Estimates, from a fitted model

ML-estimated Debye temperature [K]
Al1 Pd1 Sr1 = 241
C1 Hf1 Ta1 Ti1 V1 = 311
Eu1 S4 Sc2 = 338
Zr4Ge0.02Pd2O0.98 = 195
C1 Ir3 Li2 = 281
Eu2 Ni1 Sr1 = 137
Fe0.29Re0.71 = 386
Ga2 Nb10 Pt4 Sn8 Y1 = 309